Estimated by a model fitted to DFT

the Pt2B(10-10)/Au(110) interface was studied in estimated r2SCAN+rVV10, where its W_sep equals 2.47 J/m^2.
Within estimated r2SCAN+rVV10, Y(0001) on HfO2(001) (baddeleyite structure) (remark: this method failed a lab check: a work of adhesion's change between two substrates) is found to have a W_sep of 2.34 J/m^2.
the Cr3C2(100)/MoN(10-10) interface was studied in estimated r2SCAN+rVV10, where its W_sep equals 4.64 J/m^2.
Cmcm YSi(111) on Fd-3m Ge(110) was studied in estimated r2SCAN+rVV10 (remark: this method failed a lab check: work of separation), where its W_sep equals 1.96 J/m^2.
the Pt2Si(100)/MgI2(01-11) interface was studied in estimated r2SCAN+rVV10 (remark: this method failed a lab check: work of separation), where its W_sep equals 0.73 J/m^2.
Fm-3m CoSi2(110) on Fm-3m KCl(110) was studied in estimated r2SCAN+rVV10 (remark: this method failed a lab check: work of separation), where its W_sep equals 0.45 J/m^2.
the Ta2Si(101)–Pd(111) interface was studied in estimated r2SCAN+rVV10 (remark: this method has passed no lab check, and failed one on pairs that react), where its W_sep equals 4.7 J/m^2.
Within estimated r2SCAN+rVV10, the SrPd2(100)/Ni2B(101) interface is found to have a W_sep of 2.77 J/m^2.
Within estimated r2SCAN+rVV10, the KPrO2(10-14)/BiAlO3(11-20) interface is found to have a W_sep of 1.14 J/m^2.
P42/mnm MoO2(100) on Fm-3m Ag(110) was studied in estimated r2SCAN+rVV10, where its W_sep equals 0.87 J/m^2.
I4/mmm TiGa3(112) on Pm-3m ScPt3(110) was studied in estimated r2SCAN+rVV10, where its W_sep equals 4.02 J/m^2.
the ScAl3(110)/Fe3Al(110) interface was studied in estimated r2SCAN+rVV10, where its W_sep equals 3.38 J/m^2.
Within estimated r2SCAN+rVV10, the PtTe(0001)/AlB2(0001) interface is found to have a W_sep of 0.82 J/m^2.
the hexagonal Co(0001)/ZrNi3(0001) interface was studied in estimated r2SCAN+rVV10, where its W_sep equals 4.08 J/m^2.
P63/mmc Mg(10-10) on Imma BaAg2(011) was studied in estimated r2SCAN+rVV10, where its W_sep equals 1.14 J/m^2.
the rhombohedral LaAlO3(01-12)/tetragonal ZrO2(001) interface was studied in estimated r2SCAN+rVV10, where its W_sep equals 1.93 J/m^2.
the WC(10-10)/YMg(100) interface was studied in estimated r2SCAN+rVV10, where its W_sep equals 3.87 J/m^2.
Fm-3m Cu(111) on R-3m NaErS2(10-14) was studied in estimated r2SCAN+rVV10 (remark: this method failed a lab check: work of separation), where its W_sep equals 1.09 J/m^2.
P4/mmm NbIr(101) on Fm-3m TiN(100) was studied in estimated r2SCAN+rVV10, where its W_sep equals 3.19 J/m^2.
the HoRh(100)/TaB(001) interface was studied in estimated r2SCAN+rVV10, where its W_sep equals 4.68 J/m^2.
the tetragonal YSi2(001)/ScAl3(110) interface was studied in estimated r2SCAN+rVV10, where its W_sep equals 2.44 J/m^2.
the AlP(110)/ScVO4(101) interface was studied in estimated r2SCAN+rVV10, where its W_sep equals 0.94 J/m^2.
the Cu15Si4(100)/Sr4As2O(001) interface was studied in estimated r2SCAN+rVV10 (remark: this method failed a lab check: work of separation), where its W_sep equals 1.36 J/m^2.
the NbN(001)–Sr(001) interface was studied in estimated r2SCAN+rVV10 (remark: this method has passed no lab check, and failed one on pairs that react), where its W_sep equals 1.17 J/m^2.
Within estimated r2SCAN+rVV10, the Pd7Se2(001)/Bi2GeO5(110) interface (remark: this method failed a lab check: work of separation) is found to have a W_sep of 0.94 J/m^2.
the ZrB12(111)/Ir(100) interface was studied in estimated r2SCAN+rVV10, where its W_sep equals 5.69 J/m^2.
Pm-3n Mo3Ge(100) on Fm-3m K2SnCl6(100) was studied in estimated r2SCAN+rVV10 (remark: this method failed a lab check: work of separation), where its W_sep equals 1.3 J/m^2.
Within estimated r2SCAN+rVV10, the Pb(110)/TiN(100) interface is found to have a W_sep of 0.79 J/m^2.
Within estimated r2SCAN+rVV10, I4/mcm Zr2Si(211) on P-6m2 NbN(10-10) is found to have a W_sep of 3.34 J/m^2.
Within estimated r2SCAN+rVV10, Fd-3m LaPt2(110) on R-3c NdAlO3(11-20) (remark: this method failed a lab check: work of separation) is found to have a W_sep of 1.85 J/m^2.
the Ta(100)/RbNdSe2(10-14) interface was studied in estimated r2SCAN+rVV10 (remark: this method failed a lab check: work of separation), where its W_sep equals 1.35 J/m^2.
Within estimated r2SCAN+rVV10, the hexagonal La(0001)/Nb3B2(110) interface is found to have a W_sep of 3.25 J/m^2.